Estimated by a model fitted to DFT

| Compound | Functional | Remark | Work of separation [J/m²] |
|---|---|---|---|
| Sr (0001)/Ta<sub>2</sub>Te<sub>3</sub> (20-1) stack | surrogate r2SCAN+rVV10 | - | 1.4 |
| IrGe (001)/MgTe (11-20) stack | surrogate r2SCAN+rVV10 | this method failed a lab check: work of separation | 1 |
| Hf (0001)/NaCl (100) stack | surrogate r2SCAN+rVV10 | this method failed a lab check: work of separation | 0.4 |
| interface between Ni (111) and Mo<sub>2</sub>C (110) | surrogate r2SCAN+rVV10 | this method has passed no lab check, and failed one on pairs that react | 3.9 |
| Fm-3m GeTe(100) on P4mm PbTiO3(210) | surrogate r2SCAN+rVV10 | - | 0.9 |
| ScTe (10-10)/FePt (101) stack | surrogate r2SCAN+rVV10 | - | 1.5 |
| Pm-3m VIr3(110) on P-3m1 Tm2O2S(0001) | surrogate r2SCAN+rVV10 | this method failed a lab check: work of separation | 2.2 |
| Ca<sub>3</sub>SnO (100)/Zr<sub>3</sub>GeO<sub>8</sub> (001) stack | surrogate r2SCAN+rVV10 | - | 1.6 |